According to ML-r2SCAN and r2SCAN+rVV10, orthorhombic Tl2Li2GeTe4 [C222] has an electronic dielectric constant of 9.3.